Estimated by a model fitted to DFT

We ran estimated HSE06 on a silicon–tellurium defect pair (Si_Zn–Te_i) in sphalerite ZnTe and found that its binding energy Eb (energy released on pairing) for EF at midgap is 0.61 eV.
We ran ML-HSE06 on vacancy-mediated potassium diffusion on the indium sublattice in zinc-blende InP (charge state -5) and found that its migration barrier is 2.12 eV.